Approximate values: calculated results with some random noise added.

In this work, the partition energy ΔE_part (Si0.5Ge0.5 − Si) for H_i at the Si0.5Ge0.5/Si(001) heterointerface (at a coverage of 1.69 × 10¹⁴ atoms cm⁻²) (remark: the alloy is an ordered stand-in) at the approximate DFT (r2SCAN) level is 0.07 eV.
The approximate hybrid DFT (HSE06) data give the partition energy ΔE_part (Si0.5Ge0.5 − Ge) for B substituting for Ge or Si at the interface between Si0.5Ge0.5 and the Ge(001) substrate (at a coverage of 1.55 × 10¹⁴ atoms cm⁻²) (remark: the alloy is an ordered stand-in) as about 0.22 eV.
System: Li_i at the Si0.75Ge0.25/Si(001) heterointerface (at a coverage of 1.69 × 10¹⁴ atoms cm⁻²) (remark: the alloy is an ordered stand-in); functional: approximate hybrid DFT (HSE06); partition energy ΔE_part (Si0.75Ge0.25 − Si): 0.0 eV.
For a system consisting of N in place of Ge or Si at the interface of Ge on Si0.25Ge0.75(001) (1.59×10¹⁴ per cm²) (remark: another sort of site lies lower; the alloy is an ordered stand-in), the approximate DFT (r2SCAN) dopant energy in bulk Ge relative to bulk Si0.25Ge0.75 is 0.19 eV.
For a system consisting of N in place of Ge or Si at the interface of Ge on Si(110) (1.59×10¹⁴ per cm²) (remark: another sort of site lies lower), the approximate DFT (r2SCAN) transfer energy from bulk Si to bulk Ge is about 0.4 eV.
What does approximate hybrid DFT (HSE06) give for the partition energy ΔE_part (Si0.5Ge0.5 − Ge) of Mg substituting for Ge or Si at the interface between Si0.5Ge0.5 and the Ge(001) substrate (at a coverage of 1.55 × 10¹⁴ atoms cm⁻²) (remark: the alloy is an ordered stand-in)? 0.44 eV.
We report the approximate hybrid DFT (HSE06) impurity transfer energy from bulk GaAs to bulk AlAs for interfacial Ge occupying Al or Ga lattice sites in the AlAs/GaAs(001) heterostructure (at a coverage of 1.56 × 10¹⁴ atoms cm⁻²) as -0.02 eV.
For B in place of Ge or Si at the interface of Si0.5Ge0.5 on Si(111) (1.95×10¹⁴ per cm²) (remark: the alloy is an ordered stand-in), the approximate DFT (r2SCAN) partition energy ΔE_part (Si0.5Ge0.5 − Si) is -0.30 eV.
For interfacial Mg occupying Al or In lattice sites in the In0.5Al0.5As/InP(001) heterostructure (at a coverage of 1.43 × 10¹⁴ atoms cm⁻²), the approximate hybrid DFT (HSE06) impurity transfer energy from bulk InP to bulk In0.5Al0.5As is about -0.1 eV.
Entry for B in place of Ge or Si at the interface of Ge on Si0.25Ge0.75(001) (1.59×10¹⁴ per cm²) (remark: the alloy is an ordered stand-in): approximate hybrid DFT (HSE06) dopant energy in bulk Ge relative to bulk Si0.25Ge0.75 = -0.19 eV.
Approximate hybrid DFT (HSE06) puts the impurity transfer energy from bulk GaAs to bulk Al0.5Ga0.5As for an interstitial hydrogen atom at the interface of Al0.5Ga0.5As grown on (001)-oriented GaAs (at a coverage of 1.56 × 10¹⁴ atoms cm⁻²) at about -0.18 eV.
At the approximate DFT (r2SCAN) level, the impurity transfer energy from bulk GaN to bulk Al0.25Ga0.75N for Cu as an interstitial at the interface of Al0.25Ga0.75N on GaN(0001) (2.85×10¹⁴ per cm²) is about -0.03 eV.
